A fitted model's guesses for materials that may not exist (not first-principles results):

CuCo₂La₃ (P4/mmm, tetragonal) was studied in ML-r2SCAN, where its resistivity times mean free path along best axis equals 16 ×10⁻¹⁶ Ω m².
LaZrPd4Ga2 (P-6m2) was studied in ML-r2SCAN, where its resistivity times mean free path along best axis equals 11 ×10⁻¹⁶ Ω m².
Within ML-r2SCAN, Cu₂AgK₃F₉ (P3̄m1, trigonal) is found to have a resistivity times mean free path along best axis of 62 ×10⁻¹⁶ Ω m².
BaLaPN (P4/nmm, tetragonal) was studied in ML-r2SCAN, where its resistivity times mean free path along best axis equals 19 ×10⁻¹⁶ Ω m².
V₂₄In₁₆Te₃Mo₂₁ (Pmm2, orthorhombic) was studied in ML-r2SCAN, where its resistivity times mean free path along best axis equals 17 ×10⁻¹⁶ Ω m².
Pd₂NiCo₈Ga₃ (P2/m, monoclinic) was studied in ML-r2SCAN, where its resistivity times mean free path along best axis equals 10 ×10⁻¹⁶ Ω m².
Within ML-r2SCAN, Sr₂CrTa (P4/mmm, tetragonal) is found to have a resistivity times mean free path along best axis of 20 ×10⁻¹⁶ Ω m².
Ga₃Cu₄PdLa₂ (P4̄m2, tetragonal) was studied in ML-r2SCAN, where its resistivity times mean free path along best axis equals 11 ×10⁻¹⁶ Ω m².
Within ML-r2SCAN, CuOs₃Zr₄ (Pm, monoclinic) is found to have a resistivity times mean free path along best axis of 15 ×10⁻¹⁶ Ω m².
Within ML-r²SCAN+rVV10, In4Sb3P (Pmm2) is found to have a resistivity times mean free path along best axis of 417 ×10⁻¹⁶ Ω m².
Within ML-r2SCAN, InRh₃Y₂ (P3̄m1, trigonal) is found to have a resistivity times mean free path along best axis of 29 ×10⁻¹⁶ Ω m².
SrSc2Ni4 (Immm) was studied in ML-r2SCAN, where its resistivity times mean free path along best axis equals 12 ×10⁻¹⁶ Ω m².
Sc₄Hf₅Ba₂ (C2/m, monoclinic) was studied in ML-r2SCAN, where its resistivity times mean free path along best axis equals 18 ×10⁻¹⁶ Ω m².
Within ML-r2SCAN, Ag6AuSn (Amm2) is found to have a resistivity times mean free path along best axis of 12 ×10⁻¹⁶ Ω m².
RuGe14As (Amm2) was studied in ML-r2SCAN, where its resistivity times mean free path along best axis equals 38 ×10⁻¹⁶ Ω m².
Au₂NiHf₂ (C2/m, monoclinic) was studied in ML-r2SCAN, where its resistivity times mean free path along best axis equals 15 ×10⁻¹⁶ Ω m².
Fe4CaZn3 (Pmmm) was studied in ML-r2SCAN, where its resistivity times mean free path along best axis equals 11 ×10⁻¹⁶ Ω m².
Cu₆ZrSc (Pmm2, orthorhombic) was studied in ML-r2SCAN, where its resistivity times mean free path along best axis equals 10 ×10⁻¹⁶ Ω m².
Within ML-r2SCAN, Sn₃FeSr (P6₃/mmc, hexagonal) is found to have a resistivity times mean free path along best axis of 26 ×10⁻¹⁶ Ω m².
Within ML-r2SCAN, Ag₃Ni₃Al₉Mg₈B (Cmmm, orthorhombic) is found to have a resistivity times mean free path along best axis of 13 ×10⁻¹⁶ Ω m².
Al₃Rh₄SnMn₂ (P4̄m2, tetragonal) was studied in ML-r2SCAN, where its resistivity times mean free path along best axis equals 16 ×10⁻¹⁶ Ω m².
Within ML-r2SCAN, Eu3Cu8Hg4 (P63mc) is found to have a resistivity times mean free path along best axis of 22 ×10⁻¹⁶ Ω m².
ZnLa₃ (P4/mmm, tetragonal) was studied in ML-r2SCAN, where its resistivity times mean free path along best axis equals 14 ×10⁻¹⁶ Ω m².
TiGa₃Sc₄ (Pmm2, orthorhombic) was studied in ML-r2SCAN, where its resistivity times mean free path along best axis equals 16 ×10⁻¹⁶ Ω m².
NaV₂Ge (P4₂/mmc, tetragonal) was studied in ML-r2SCAN, where its resistivity times mean free path along best axis equals 26 ×10⁻¹⁶ Ω m².
Ga₇AgLa₂ (P4̄m2, tetragonal) was studied in ML-r2SCAN, where its resistivity times mean free path along best axis equals 29 ×10⁻¹⁶ Ω m².
Pd₄Ga₂₂Zn₇ScHf₈ (P1̄, triclinic) was studied in ML-r2SCAN, where its resistivity times mean free path along best axis equals 20 ×10⁻¹⁶ Ω m².
Zn₂Pd₃Ti₄ (P3̄m1, trigonal) was studied in ML-r2SCAN, where its resistivity times mean free path along best axis equals 20 ×10⁻¹⁶ Ω m².
Within ML-r2SCAN, H₂Pd₂In (P4/mbm, tetragonal) is found to have a resistivity times mean free path along best axis of 12 ×10⁻¹⁶ Ω m².
Within ML-r2SCAN, W₂GaB₆ (Immm, orthorhombic) is found to have a resistivity times mean free path along best axis of 10 ×10⁻¹⁶ Ω m².
Within ML-r2SCAN, Sn₂In₂Ti₅ (Cmce, orthorhombic) is found to have a resistivity times mean free path along best axis of 27 ×10⁻¹⁶ Ω m².
Within ML-r2SCAN, CaZn4Au (C2/m) is found to have a resistivity times mean free path along best axis of 12 ×10⁻¹⁶ Ω m².